Estimated by a model fitted to DFT

[surrogate HSE06 hybrid DFT] 4H-SiC (P63mc), Sn on C's site next to interstitial Li (remark: shallow levels aren't counted): transition level above valence band (+1/-1) = 3.04 eV
[ML-predicted HSE06 hybrid DFT] Ge, Ge(i)-Ga(Ge) associate: binding energy (positive if they attract) (Ga_Ge(-1) + Ge_i(+2) → Ga_Ge–Ge_i(+1)) = 1.13 eV
[estimated HSE06 hybrid DFT] HfO2 (Pca21, orthorhombic), Co(i)-V(Hf) associate (remark: shallow levels aren't counted): transition level above valence band (-1/-2) = 2.83 eV
[estimated HSE06 hybrid DFT] GaN, V(Ga)-Mg(Ga) associate (remark: shallow levels aren't counted): transition level above valence band (+1/0) = 0.59 eV
[ML-HSE06 hybrid DFT] monoclinic O2Zr, vanadium interstitial adjacent to scandium incorporated on the zirconium sublattice (remark: shallow levels aren't counted): transition level above valence band (+1/0) = 3.46 eV
[estimated HSE06 hybrid DFT] alpha-quartz GeO2 (P3121, trigonal), Br(O)-As(Ge) associate (remark: shallow levels aren't counted): transition level above valence band (+2/0) = 3.04 eV
[surrogate HSE06 hybrid DFT] sapphire (Al2O3), Zr(Al)-Li(Al) associate (remark: shallow levels aren't counted): transition level above valence band (0/-1) = 1.09 eV
[ML-predicted HSE06 hybrid DFT] c-BN, H(i)-La(B) associate (remark: shallow levels aren't counted): transition level above valence band (+1/-1) = 4.31 eV
[ML-HSE06 hybrid DFT] AlN, Ge(Al)-Fe(Al) associate: binding energy (positive if they attract) (Fermi level at mid-gap) = 0.02 eV
[ML-predicted HSE06 hybrid DFT] GaSb, Y(Ga)-Sn(Ga) associate: binding energy (positive if they attract) (between neutral defects) = 0 eV